ML estimates for possibly hypothetical materials

Ti4Ga2CuAs2Pt5 [Cmcm], (110) surface / ML-r²SCAN / surface formation energy 1.56 J m⁻²
Pd-Au-Al compound Pd$_2$AuAl [P4/mbm, no. 127], (100) face / ML-r²SCAN / surface formation energy 1.50 J m⁻²